Properties predicted by machine learning for possibly hypothetical materials (not calculations)

Calculations on MnGa2Si2 (P-3m1) with ML-DFT (r2SCAN) yield a spectral width of the hyperbolic regime of 0.000 eV.

With ML-DFT (r2SCAN), we obtain for CaMgCu (I4/mmm) a spectral width of the hyperbolic regime of 0.000 eV.

With ML-DFT (r2SCAN), we obtain for ScZr2Co9 (P-62m) a spectral width of the hyperbolic regime of 0.000 eV.

With ML-r2SCAN+rVV10, we obtain for Y4SnSe2Sb (Imma) a spectral width of the hyperbolic regime of 0.000 eV.

Calculations on KPtO3 (R-3) with ML-DFT (r2SCAN) yield a spectral width of the hyperbolic regime of 0.110 eV.

Calculations on Sc3WNi2 (P4/mmm) with ML-DFT (r2SCAN) yield a spectral width of the hyperbolic regime of 0.000 eV.

With ML-DFT (r2SCAN), we obtain for LaPr3Ga6Cu4Ge2Ir (Cmcm) a spectral width of the hyperbolic regime of 0.000 eV.

With ML-DFT (r2SCAN), we obtain for Rh2Zn13 (P-1) a spectral width of the hyperbolic regime of 0.000 eV.